Properties predicted by machine learning (not calculations)

We ran ML-RPBE on La₇Si₂Ni₄Ru(011) (Pmma, orthorhombic) and found that its H adsorption energy (RPBE) is -0.7 eV. When AgMgAlTe₃(011) (C222₁, orthorhombic) is calculated with an ML model of the study of adsorption in HSE06+D4 (starting from r²SCAN's structures), the F adsorption energy (HSE06+D4) is -0.6 eV. We ran ML-BEEF-vdW, on RPBE's structures on Sr₂Ca₆In₂Tc₂O₁₇(012) (P1̄, triclinic) and found that its OH adsorption energy (BEEF-vdW) is -0.7 eV. When the (0001) surface of CdZrTe2 (P-3m1) is calculated with ML-RPBE, the *OH adsorption energy ΔE from RPBE is -0.2 eV.